# Properties predicted by machine learning for known or invented materials

When the (113) surface plane of TaTiN2 [P4/mmm] is calculated with an ML model of the study of adsorption in HSE06 (starting from r2SCAN's structures), the energy of adsorption of CO from the Heyd–Scuseria–Ernzerhof (HSE06) functional is -1.40 eV.

When ZnAlON [Pca21] is calculated with ML-HSE, the clamped-ion dielectric permittivity ε(∞) is 3.93.

When the (015) surface plane of TiAs2C2 [Immm] is calculated with ML-RPBE, the RPBE adsorption energy of N is 0.44 eV.

We ran ML-r²SCAN on Rh4Hg2Cu3Sc2 [Fm-3m] and found that its ωp is 3.63 eV.

When Zn4Zr7Ge [P1] is calculated with ML-r²SCAN, the G-modulus is 46.6 GPa.

We ran ML-HSE06 + spin-orbit coupling on the In0.375Ga0.625As0.875Sb0.125/InAlAs (In fraction 0.5625) heterojunction (substrate: In0.5Al0.5As0.5P0.5(001)) (remark: this method failed a lab check) and found that its valence band discontinuity ΔEv (positive if higher in In0.375Ga0.625As0.875Sb0.125) is 0.39 eV.

When the (100) surface plane of MgPrGe [P4/nmm] is calculated with ML-RPBE, the E_ads of CO (RPBE) is -1.23 eV.

When Ta substituting for W in HGaW2O8 [P2/c] is calculated with ML-HSE (remark: further charges may be stable), the transition level ε(0/-) measured from the VBM is 1.01 eV.

We ran ML-r²SCAN on ZnSeO3·H2O [P212121] (300 K) and found that its phonon thermal conductivity of the isotopically pure crystal is 1.79 W/mK.

We ran ML-r²SCAN on CsRbHfTe3 [P-3m1] and found that its r2SCAN high-frequency relative permittivity is 6.68.

When Fe3Si in contact with ZnO(10-10) is calculated with ML-r2SCAN with HSE06 band edges (remark: this method failed a lab check), the Ec − EF at the interface is -0.12 eV.

We ran ML-r²SCAN on Ti2MgBa3O8 [P-3] and found that its ε(0) is 17.2.

When NiTi2ScGe5 [Pmmm] is calculated with ML-r²SCAN, the G-modulus is 74 GPa.

When single-layer MoSe2/NiSi2(110) is calculated with ML-r2SCAN+rVV10, the rigid work of separation is 0.37 J m⁻².

When Sc dissolved in Au at 500 K is calculated with ML-r²SCAN, the grain boundary segregation free energy is -0.17 eV.

We ran ML-HSE on MnLa2RaS5 [I4/mcm] and found that its clamped-ion dielectric permittivity ε(∞) is 6.06.